Surrogate-model predictions for materials that may not exist (not calculations)

formula; space group; functional; surface formation energy [J m-2]
(213)-oriented tetragonal InP3N6 surface; I-42d; ML-r2SCAN; 1.93
(110)-oriented cubic Re3Zn3As surface; Fd-3m; ML-r2SCAN; 1.28